Surrogate-model predictions

crystal	symmetry	case	method	result
wurtzite BeO	P63mc	F on O's site next to Re on Be's site	ML-predicted HSE06 hybrid DFT	E_b (positive = bound) for F_O^-1 + Re_Be^-3 -> (F_O-Re_Be)^-4 2.19 eV
wurtzite ZnO	P63mc	Te on O's site next to a vacancy of O	estimated HSE06 hybrid DFT	E_b (positive = bound) for neutral defects 0.57 eV
sapphire (Al2O3)	-	B-S pair (B_Al–S_O)	ML-estimated HSE06 hybrid DFT	E_b (positive = bound) for B_Al^+1 + S_O^+3 -> (B_Al-S_O)^+4 2.63 eV
beta-Ga2O3	C2/m	Ca-vacancy pair (Ca_Ga–V_Ga)	ML-HSE06 hybrid DFT	E_b (positive = bound) for Ca_Ga^+1 + V_Ga^+1 -> (Ca_Ga-V_Ga)^+2 1.71 eV
indium gallium zinc oxide (InGaZnO4)	P2/m	Ge-Hf pair (Ge_Zn–Hf_In), ordered alloy structure	estimated HSE06 hybrid DFT	E_b (positive = bound) for neutral defects -0.46 eV
beta-Si3N4	-	B-Li pair (B_Si–Li_Si)	ML-estimated HSE06 hybrid DFT	E_b (positive = bound) for neutral defects 1.09 eV
hexagonal GaN	-	O-Co pair (O_N–Co_i)	ML-HSE06 hybrid DFT	E_b (positive = bound) for O_N^+1 + Co_i^+2 -> (O_N-Co_i)^+3 -1.26 eV
monoclinic HfO2	P21/c	Se on O's site next to Y on Hf's site	ML-HSE06 hybrid DFT	E_b (positive = bound) for Se_O^+6 + Y_Hf^-1 -> (Se_O-Y_Hf)^+5 1.65 eV
argutite (GeO2)	-	N-Zr pair (N_O–Zr_Ge)	surrogate HSE06 hybrid DFT	E_b (positive = bound) for N_O^+3 + Zr_Ge^0 -> (N_O-Zr_Ge)^+3 0.19 eV
Cu2O	Pn-3m	Ca on Cu's site next to a vacancy of O	ML-estimated HSE06 hybrid DFT	E_b (positive = bound) for E_F = E_v + E_g/2 0.07 eV
h-BN	P63/mmc	Mg-Mn pair (Mg_B–Mn_B)	estimated HSE06 hybrid DFT	E_b (positive = bound) for Mg_B^-1 + Mn_B^-1 -> (Mg_B-Mn_B)^-2 -0.48 eV
CuAu-type In0.5Ga0.5As	-	C-F pair (C_In–F_As), ordered alloy structure	surrogate HSE06 hybrid DFT	E_b (positive = bound) for C_In^+1 + F_As^0 + e⁻ -> (C_In-F_As)^0 1.31 eV
3C-SiC	-	As-Pt pair (As_Si–Pt_C)	ML-predicted HSE06 hybrid DFT	E_b (positive = bound) for As_Si^+1 + Pt_C^0 -> (As_Si-Pt_C)^+1 0.63 eV
α-SnO	P4/nmm	C-Cu pair (C_i–Cu_i)	surrogate HSE06 hybrid DFT	E_b (positive = bound) for C_i^0 + Cu_i^+1 -> (C_i-Cu_i)^+1 0.56 eV
c-In2O3	-	Re-vacancy pair (Re_In–V_O)	surrogate HSE06 hybrid DFT	E_b (positive = bound) for n-type limit, E_F = E_c 0.52 eV
C	Fd-3m	P-N pair (P_C–N_i)	ML-estimated HSE06 hybrid DFT	E_b (positive = bound) for P_C^+1 + N_i^0 -> (P_C-N_i)^+1 0.04 eV
zincblende Si0.5Ge0.5	F-43m	N-Sb pair (N_Ge–Sb_Ge), ordered alloy structure	surrogate HSE06 hybrid DFT	E_b (positive = bound) for N_Ge^0 + Sb_Ge^+1 -> (N_Ge-Sb_Ge)^+1 0.21 eV
alpha-quartz SiO2	P3221	C on O's site next to Te on O's site	estimated HSE06 hybrid DFT	E_b (positive = bound) for C_O^0 + Te_O^0 -> (C_O-Te_O)^0 1.6 eV
zinc-blende InP	F-43m	Cd on In's site next to Ga on In's site	estimated HSE06 hybrid DFT	E_b (positive = bound) for neutral defects 0.01 eV
2H-WSe2	-	F-Ge pair (F_Se–Ge_W)	ML-HSE06 hybrid DFT	E_b (positive = bound) for n-type limit, E_F = E_c 0.89 eV
monoclinic ZrO2	P21/c	In on Zr's site next to Ta on Zr's site	surrogate HSE06 hybrid DFT	E_b (positive = bound) for neutral defects 4.26 eV
zincblende ZnTe	-	Al-C pair (Al_Zn–C_Te)	surrogate HSE06 hybrid DFT	E_b (positive = bound) for Al_Zn^+1 + C_Te^-2 -> (Al_Zn-C_Te)^-1 1.03 eV
c-BAs	-	S-Se pair (S_As–Se_As)	estimated HSE06 hybrid DFT	E_b (positive = bound) for S_As^-1 + Se_As^+1 -> (S_As-Se_As)^0 0.79 eV
ZB GaAs	-	Ca-H pair (Ca_Ga–H_i)	ML-predicted HSE06 hybrid DFT	E_b (positive = bound) for Ca_Ga^-1 + H_i^+1 -> (Ca_Ga-H_i)^0 0.79 eV